{"compound": "Nb₂RuSi₂", "space_group": "P4/mbm", "method": "ML-r²SCAN", "Drude plasma energy ħΩ_p [eV]": 2.8}
{"compound": "Th₂Zn₄InSi₃", "space_group": "P-4m2", "method": "ML-r²SCAN", "Drude plasma energy ħΩ_p [eV]": 3.9}